{"formula": "Ag3Bi", "sg": "#225", "xc": "ML-r2SCAN", "plasma frequency [eV]": 5.41}
{"formula": "As4BeGe2Hg", "sg": "#82", "case": "Ge_Hg + Hg_Ge antisite pair, charge: 0", "xc": "ML-r2SCAN", "energy to exchange two nearby atoms [eV]": 0.41}
{"formula": "Na2O6Pt2Ti", "sg": "#12", "xc": "ML-HSE06", "estimated band gap [eV]": 2.51}
{"formula": "Cl4I2PtTl2", "sg": "#12", "xc": "ML-HSE06", "estimated band gap [eV]": 1.65}
{"formula": "amorphous Ge10Te90", "xc": "ML-HSE06", "remark": "a learned potential made the glass", "estimated gap without tail states [eV]": 1.17}
{"formula": "film of NaI (100) on MgTiO3 (0001), lattice match 4", "xc": "ML-r²SCAN+rVV10 with HSE06 band edges", "valence offset (film less substrate) [eV]": 1.72}
{"formula": "KO6Pr2Sb", "sg": "#14", "case": "(11-2) surface", "xc": "ML-r2SCAN", "surface energy [J/m2]": 0.93}
{"formula": "Ga2Pt3", "sg": "#148", "case": "(10-17) surface", "xc": "ML-PBEsol", "work function [eV]": 5.01}
{"formula": "Ca3NO10SSc", "sg": "#148", "xc": "ML-r2SCAN", "estimated band gap [eV]": 3.15}
{"formula": "Ni with Cr in solid solution (400 K)", "xc": "ML-r2SCAN", "free energy of segregation to grain boundaries [eV]": -0.20}
{"formula": "FeSb2Se4", "sg": "Pnma", "xc": "ML-HSE06", "electronic permittivity": 12.1}
{"formula": "interface of AlxGa1−xAs (x = 0.75) with AlxGa1−xAs (x = 0.5625), pseudomorphic on GaAs(001)", "xc": "ML-HSE06 + SOC", "remark": "this method failed a lab check", "hole barrier from the first layer into the second [eV]": -0.11}
{"formula": "MoO7SrW", "sg": "#14", "case": "(11-1) surface", "xc": "ML-r2SCAN", "ionization energy [eV]": 7.89}
{"formula": "BaSSrTe", "sg": "#160", "case": "(11-20) surface", "xc": "ML-r²SCAN+rVV10", "surface energy [J/m2]": 0.68}
{"formula": "Y2Ni2Sn3", "sg": "Cmcm", "xc": "ML-PBEsol", "phonon-limited resistivity at 300 K [μΩ cm]": 49}
{"formula": "O12RuSm6", "sg": "#148", "case": "(11-20) surface, from the bulk band edges", "xc": "ML-r2SCAN", "remark": "4f levels left out", "ionization energy [eV]": 3.82}
{"formula": "interface of HgxMg1−xSe (x = 0.3125) with ZnxMg1−xSe (x = 0.875), pseudomorphic on GaAs(001)", "xc": "ML-HSE06 + SOC", "remark": "this method failed a lab check", "electron barrier from the first layer into the second [eV]": 0.62}
{"formula": "Pd2Ru", "sg": "#62", "case": "Vac_Pd migration, path: the easiest", "xc": "ML-r²SCAN on a learned potential's paths", "migration barrier [eV]": 0.96}
{"formula": "a-SiO2/a-HfO2 (Y oxide layer, 3.6×10¹⁴ cations cm⁻²)", "xc": "ML-r2SCAN", "remark": "a learned potential made the glass; this method failed a lab check; the HfO2 is largely crystalline", "threshold shift [V]": -0.389}
{"formula": "C5MoTa4", "sg": "#87", "xc": "ML-r2SCAN", "estimated band gap [eV]": 0.00}
{"formula": "O2Sr", "sg": "#15", "xc": "ML-r2SCAN", "remark": "without LO-TO splitting", "highest zone-center phonon frequency [cm-1]": 893}
{"formula": "NpH12C14SeO10", "sg": "#173", "xc": "ML-r²SCAN and r²SCAN+rVV10", "static dielectric constant": 4.75}
{"formula": "interface of β-AlxIn1−xGaO3 (x = 0.5) with β-(AlxGa1−x)2O3 (x = 0.75), pseudomorphic on β-Al0.5In0.5GaO3(010)", "xc": "an ML model of a dielectric-dependent hybrid + SOC", "remark": "this method failed a lab check", "electron barrier from the first layer into the second [eV]": 1.35}
{"formula": "GaRu6Sb", "sg": "#200", "case": "(211) surface", "xc": "ML-PBEsol", "surface energy [J/m2]": 2.07}